P63/mmc Ta3AlC2(0001) on Im-3m Ta(111)
functional: ML-r2SCAN+rVV10
remark: this method failed a lab check
work of separation: 4.44 J/m²

Fm-3m Li2S(110) on Fd-3m Si(100)
functional: ML-r2SCAN+rVV10
remark: this method failed a lab check
work of separation: 0.98 J/m²

CuAu (101) on CuFeO2 (01-12)
functional: ML-r2SCAN+rVV10
remark: this method failed a lab check
work of separation: 1.34 J/m²

ZrAl3 (001) on Zn (0001)
functional: ML-r2SCAN+rVV10
remark: this method failed a lab check
work of separation: 2.08 J/m²

I4/mmm Bi2O2Te(112) on Fm-3m SnF3(111)
functional: ML-r2SCAN+rVV10
remark: this method failed a lab check
work of separation: 0.56 J/m²

Pt3Si (110) on LaCu2 (0001)
functional: ML-r2SCAN+rVV10
remark: this method failed a lab check
work of separation: 3.55 J/m²

HgIn (10-14) on BiOI (001), fit 2
functional: ML-r2SCAN+rVV10
remark: this method failed a lab check
work of separation: 0.32 J/m²

cubic CdS (110) on cubic LaAlO3 (110)
functional: ML-r2SCAN+rVV10
remark: this method failed a lab check
work of separation: 0.90 J/m²